Surrogate-model predictions

Crystal, Functional, Remark, Work of separation [J/m²]
PtCoO2(01-12)/SmRh(110) junction, ML-estimated r2SCAN+rVV10, -, 3.1
Ag2O(100)/YPtSb(110) junction, ML-estimated r2SCAN+rVV10, -, 2.9
Bi4Se3(0001)/GdNbO4(010) junction, ML-estimated r2SCAN+rVV10, this method failed a lab check: work of separation, 0.3
Sc2O2S(0001)/Cu2O(111) junction, ML-estimated r2SCAN+rVV10, -, 1.1
Ru(10-10)/OsAl2(001) junction, ML-estimated r2SCAN+rVV10, this method failed a lab check: work of separation, 4.4
Sn(100)/Si2N2O(010) interface, ML-estimated r2SCAN+rVV10, this method failed its lab check, 1.1
4H SiC(10-10)/SrAu2O4(100) junction, ML-estimated r2SCAN+rVV10, -, 4.2
R-3m RbSmS2(10-14) on P63/mmc BN(0001), ML-estimated r2SCAN+rVV10, -, 0.3
VTc(111)/Sr3GaN3(0001) junction, ML-estimated r2SCAN+rVV10, this method failed a lab check: work of separation, 3.3
Xe(110)/monoclinic HfO2(11-1) junction, ML-estimated r2SCAN+rVV10, -, 0.2
TbTe(100)/HfSiS(001) junction, ML-estimated r2SCAN+rVV10, -, 0.6
Pmmn RuB2(001) on P63/mmc Ru2B3(10-12), ML-estimated r2SCAN+rVV10, -, 4.9
ScS(100)/CaP(10-10) junction, ML-estimated r2SCAN+rVV10, this method failed a lab check: work of separation, 1.1
I4/mmm NbPd3(112) on Fd-3m LaPt2(111), ML-estimated r2SCAN+rVV10, -, 3.4
Pm-3m Ti3AlN(100) on Pm-3m ScAl3(111), ML-estimated r2SCAN+rVV10, -, 2.5
Fm-3m Cu(111) on Fd-3m PrPt2(111), ML-estimated r2SCAN+rVV10, -, 2.9
Cr3C2(001)/Ba2ZrS4(001) junction, ML-estimated r2SCAN+rVV10, this method failed a lab check: work of separation, 1.6
Pb(001) on Sr-ended SrZrO3(010) (orthorhombic perovskite structure), ML-estimated r2SCAN+rVV10, this method failed a lab check: a work of adhesion's change between two substrates, 0.6
Cmce Ga(100) on P6/mmm AlB2(0001), ML-estimated r2SCAN+rVV10, -, 1.6
AgInTe2(110)/RuSi(110) junction, ML-estimated r2SCAN+rVV10, -, 1.6
P6/mmm NdGa2(10-12) on P-3m1 CaMg2Sb2(0001), ML-estimated r2SCAN+rVV10, this method failed a lab check: work of separation, 1.4
LuIr2(100)/Cu2WS4(001) junction, ML-estimated r2SCAN+rVV10, this method failed a lab check: work of separation, 1.9
Pt3Si(10-1)/BaAu2P4(001) junction, ML-estimated r2SCAN+rVV10, this method failed a lab check: work of separation, 1.9
Ru(10-11)/ScPt3(111) junction, ML-estimated r2SCAN+rVV10, -, 4.8